Machine-learning estimates, not calculations

crystal  theory  remark  result
4H-CdBr<sub>2</sub> (0001)/L-Mg<sub>2</sub>NF (101) junction  ML-r2SCAN+rVV10  -  separation work 0.35 J/m2
hexagonal Zr<sub>5</sub>Si<sub>3</sub> (10-10)/antiperovskite Ti<sub>3</sub>AlN (110) junction  ML-r2SCAN+rVV10  -  separation work 4.15 J/m2
orthorhombic PdSi (011)/hexagonal WC (10-10) junction  ML-r2SCAN+rVV10  -  separation work 2.5 J/m2
cubic SrO (100)/cubic ZrO<sub>2</sub> (111) junction  ML-r2SCAN+rVV10  -  separation work 0.48 J/m2
cubic CoGa (111)/CsCl-type YbIn (111) junction  ML-r2SCAN+rVV10  -  separation work 2.96 J/m2
wurtzite-structured BeO (11−20)/Na (110) interface  ML-r2SCAN+rVV10  this method failed a lab check: a work of adhesion's change between two substrates  ideal work of separation (W<sub>sep</sub>) 0.35 J/m2
bcc V (100)/tetragonal Zr<sub>9</sub>S<sub>2</sub> (001) junction  ML-r2SCAN+rVV10  -  separation work 3.74 J/m2
β-W (100)/β′-NbRu (101) junction  ML-r2SCAN+rVV10  -  separation work 5.41 J/m2
zabuyelite-structured Li<sub>2</sub>CO<sub>3</sub> (001)/CuPd (110) interface  ML-r2SCAN+rVV10  this method failed a lab check: a work of adhesion's change between two substrates  ideal work of separation (W<sub>sep</sub>) 0.51 J/m2
trigonal PtSe<sub>2</sub> (0001)/cubic GaN (110) junction  ML-r2SCAN+rVV10  this method failed a lab check: work of separation  separation work 0.54 J/m2
P63/mmc NiSb(10-10) on Pnma IrSi(101)  ML-r2SCAN+rVV10  -  separation work 1.63 J/m2
bcc V (110)/γ′-Cu<sub>3</sub>Al (001) junction  ML-r2SCAN+rVV10  -  separation work 3.82 J/m2